Surrogate-model predictions

Within estimated r2SCAN+rVV10, a film of L12 TmIn$_{3}$(110) on cubic BP(110) (remark: this method failed a lab check: work of separation) is found to have an interfacial work of separation of 2.14 J/m². Within estimated r2SCAN+rVV10, a film of Td-TaIrTe$_{4}$(001) on rhombohedral YOF(0001) (remark: this method failed a lab check: work of separation) is found to have an interfacial work of separation of 0.32 J/m². Within estimated r2SCAN+rVV10, a film of α-Tl(0001) on tetragonal CoSn$_{2}$(101) is found to have an interfacial work of separation of 1.06 J/m². Ni(001) on PbO(001) (litharge structure) was studied in estimated r2SCAN+rVV10 (remark: this method failed a lab check: a work of adhesion's change between two substrates), where its interfacial work of separation equals 1.21 J/m². Within estimated r2SCAN+rVV10, Pnma Sb2S3(100) on I41/a SrZnF4(001) is found to have an interfacial work of separation of 0.28 J/m². a film of cubic BaS(100) on orthorhombic OsAs$_{2}$(101) was studied in estimated r2SCAN+rVV10, where its interfacial work of separation equals 0.77 J/m². Within estimated r2SCAN+rVV10, a film of cubic TiRu(100) on monoclinic Nb$_{6}$C$_{5}$(021) is found to have an interfacial work of separation of 3.92 J/m². a film of tetragonal Zr$_{2}$Si(101) on trigonal SiTe$_{2}$(0001) was studied in estimated r2SCAN+rVV10, where its interfacial work of separation equals 2.46 J/m². Within estimated r2SCAN+rVV10, a film of FeB-type ZrGe(001) on trigonal Pr$_{2}$O$_{2}$Se(0001) (remark: this method failed a lab check: work of separation) is found to have an interfacial work of separation of 1.57 J/m². Fm-3m Ni(100) on Fd-3m HfW2(100) was studied in estimated r2SCAN+rVV10, where its interfacial work of separation equals 5.17 J/m². Within estimated r2SCAN+rVV10, a film of cubic LaRu$_{2}$(100) on cubic YSe(100) is found to have an interfacial work of separation of 1.79 J/m². Within estimated r2SCAN+rVV10, I-4 ZnIn2Te4(100) on I-4 ZnAl2Te4(100) is found to have an interfacial work of separation of 1.2 J/m². a film of cubic TiIr$_{3}$(110) on face-centered cubic Au(111) was studied in estimated r2SCAN+rVV10, where its interfacial work of separation equals 3.23 J/m². a film of AlB2-type ThNi$_{2}$(10$\bar{1}$0) on orthorhombic Sc$_{2}$Se$_{3}$(001) was studied in estimated r2SCAN+rVV10 (remark: this method failed a lab check: work of separation), where its interfacial work of separation equals 1.89 J/m². a film of tetragonal Y$_{2}$BiO$_{2}$(001) on tetragonal Hf$_{2}$Ge(211) was studied in estimated r2SCAN+rVV10, where its interfacial work of separation equals 2.16 J/m². a film of tetragonal TiAlN$_{2}$(001) [rock salt (100)] on hexagonal BN(0001) was studied in estimated r2SCAN+rVV10 (remark: this method failed a lab check: work of separation), where its interfacial work of separation equals 0.48 J/m². Within estimated r2SCAN+rVV10, a film of orthorhombic Cu$_{3}$Ge(001) on cubic LaPd$_{3}$(100) is found to have an interfacial work of separation of 2.9 J/m². Within estimated r2SCAN+rVV10, Pnma Ni2Si(100) on P6/mmm ScB2(11-20) is found to have an interfacial work of separation of 3.95 J/m². tetragonal niobium phosphide (103)/rhombohedral lithium cobalt oxide (10-14) was studied in estimated r2SCAN+rVV10 (remark: this method failed a lab check: work of separation), where its interfacial work of separation equals 1.39 J/m². Within estimated r2SCAN+rVV10, P21/c Pt5Se4(001) on Pm-3m PrHg(110) is found to have an interfacial work of separation of 2.25 J/m². Within estimated r2SCAN+rVV10, a film of wurtzite-derived Zn$_{2}$PN$_{3}$(100) on orthorhombic PtF$_{4}$(010) is found to have an interfacial work of separation of 1.31 J/m². Within estimated r2SCAN+rVV10, a film of monoclinic NbTe$_{2}$(20$\bar{1}$) on face-centered cubic Pd(110) is found to have an interfacial work of separation of 1.86 J/m². a film of monoclinic ZrTe$_{3}$(001) on tetragonal Sn(101) was studied in estimated r2SCAN+rVV10, where its interfacial work of separation equals 0.59 J/m². Within estimated r2SCAN+rVV10, a film of tetragonal MnPd(110) on B2 PrHg(110) is found to have an interfacial work of separation of 2.39 J/m². a film of hexagonal Pt$_{2}$Ge(10$\bar{1}$0) on monoclinic InTaO$_{4}$(11$\bar{1}$) was studied in estimated r2SCAN+rVV10 (remark: this method failed a lab check: work of separation), where its interfacial work of separation equals 1.4 J/m². a film of fcc Cu(111) on cubic Fe(100) was studied in estimated r2SCAN+rVV10, where its interfacial work of separation equals 3.25 J/m². Within estimated r2SCAN+rVV10, a film of rhombohedral NaInS$_{2}$(10$\bar{1}$4) on rhombohedral NaInSe$_{2}$(01$\bar{1}$2) is found to have an interfacial work of separation of 0.31 J/m². Within estimated r2SCAN+rVV10, a film of rhombohedral Ni$_{3}$S$_{2}$(21$\bar{3}$1) on monoclinic TiO(001) is found to have an interfacial work of separation of 2.31 J/m². Within estimated r2SCAN+rVV10, tetragonal tungsten trioxide (001)/cubic cesium hexachloroplatinate (100) is found to have an interfacial work of separation of 0.16 J/m². a film of hexagonal TiSe(10$\bar{1}$0) on tetragonal Ti$_{5}$Se$_{4}$(100) was studied in estimated r2SCAN+rVV10, where its interfacial work of separation equals 1.08 J/m². Within estimated r2SCAN+rVV10, a film of tetragonal TiSb$_{2}$(101) on orthorhombic LaRhO$_{3}$(100) (remark: this method failed a lab check: work of separation) is found to have an interfacial work of separation of 2.39 J/m². a film of hexagonal Ti$_{2}$AlC(0001) on hexagonal LaBr$_{3}$(11$\bar{2}$0) was studied in estimated r2SCAN+rVV10 (remark: this method failed a lab check: work of separation), where its interfacial work of separation equals 1.18 J/m².